# Machine-learning estimates for possibly hypothetical materials (not calculations)

Calculations on amorphous As74S21Se5 with ML-r2SCAN+D3 (remark: a learned potential made the glass) yield a formation energy E_f of 0.1 eV atom⁻¹.
Calculations on the interface of HgMgTe (Hg fraction 0.6875) with ZnMgTe (Zn fraction 0.5) (substrate: CdTe(001)) with ML-HSE06 + spin-orbit coupling (remark: this method failed a lab check) yield a valence band offset of Hg0.6875Mg0.3125Te with respect to Zn0.5Mg0.5Te of 0.4 eV.
Calculations on Bi2In2Ni3 [Cm] with ML-r2SCAN meta-GGA yield a formation energy per atom of -0.1 eV atom⁻¹.
Calculations on a-Hf0.91Lu0.09O0.782N0.782 with ML-r2SCAN meta-GGA (remark: a learned potential made the glass) yield a low-frequency dielectric constant of 24.
With ML-r2SCAN meta-GGA, we obtain for a-Al0.75Y0.25O0.797N0.468 (remark: a learned potential made the glass) a formation energy E_f of -2.5 eV atom⁻¹.
With ML-r2SCAN meta-GGA, we obtain for Y2HfSe5 [Pnma] (remark: without LO-TO splitting) a highest Γ-point phonon frequency of 236 cm⁻¹.
Calculations on the interface of Si0.65625Ge0.28125Sn0.0625 with SiGe (Ge fraction 0.59375) (substrate: Si0.5Ge0.5(001)) with ML-HSE06 + spin-orbit coupling (remark: this method failed a lab check) yield a conduction band offset of Si0.40625Ge0.59375 with respect to Si0.65625Ge0.28125Sn0.0625 of 0.1 eV.
With ML-HSE06 hybrid DFT, we obtain for amorphous 51Sc2O3-42Al2O3-7Y2O3 (mol%) (remark: a learned potential made the glass) an estimated E_gap (incl. tail states) of 5.2 eV.
With an ML model of a learned potential, we obtain for amorphous Si14Ge7Te79 a density of 5.0 g/cm^3.
With ML-r2SCAN+rVV10 with HSE06 band edges, we obtain for the Cu (001)/rock salt-structured NaF (110) interface an n-SBH of 3.4 eV.
Calculations on the (110) surface plane of As4Ga5P [P-4m2] (from the bulk band edges) with ML-HSE06 hybrid DFT yield an ionization potential (IP) of 5.3 eV.
Calculations on the (12-1) surface plane of AlBa4Se5 [P-1] with ML-r2SCAN meta-GGA yield an E_surf of 0.4 J m-2.
With ML-r2SCAN+rVV10, we obtain for amorphous 88.9TiO2-5.6La2O3-5.6Ga2O3 (mol%) (remark: a learned potential made the glass) an E-modulus of 117 GPa.
With ML-r2SCAN meta-GGA, we obtain for B2Ni4Y [P42/mnm] a formation energy per atom of -0.4 eV atom⁻¹.
Calculations on La(111) on Ta2B(101) (CuAl2 structure) with ML-r2SCAN+rVV10 (remark: this method failed a lab check) yield an interface separation energy of 3.1 J m-2.
With ML-r2SCAN+rVV10, we obtain for a-Si42C58 (mass density 2.686 g cm⁻³) (remark: a learned potential made the glass) a ΔE_f of 0.3 eV atom⁻¹.
Calculations on a film of MgAgAs-type HoAuSn (110) on monoclinic Zn3Mo2O9 (001) with ML-r2SCAN+rVV10 with HSE06 band edges (remark: 4f levels left out) yield a valence band offset of HoAuSn with respect to Zn3Mo2O9 of 3.6 eV.
Calculations on a-Ta0.48Si0.32Sc0.2O1.327N0.542 with ML-HSE06 hybrid DFT (remark: a learned potential made the glass) yield an estimated E_gap (incl. tail states) of 3.6 eV.
With ML-r2SCAN+U, we obtain for the (010) surface plane of BaCu2K2O3 [Amm2] (from the bulk band edges) an ionization potential (IP) of 2.5 eV.
Calculations on a-Ge16In6Se47Te31 with ML-r2SCAN+rVV10 (remark: a learned potential made the glass) yield a density of 4.9 g/cm^3.
With ML-r2SCAN meta-GGA, we obtain for Cu2LaNi [Cmcm] an estimated energy gap of 0.0 eV.
With ML-r2SCAN meta-GGA, we obtain for KMgAsO4·6H2O [F-43m] an estimated energy gap of 4.9 eV.
Calculations on a film of hexagonal Ru2B3 (10-12) on orthorhombic Mg2SiO4 (010) with ML-r2SCAN+rVV10 with HSE06 band edges (remark: this method failed a lab check) yield an n-SBH of 2.7 eV.
Calculations on CoFeGe2O6 [C2/c] (300 K) with ML-r2SCAN+U yield a κ_lat without phonon-isotope scattering of 8 W/(m K).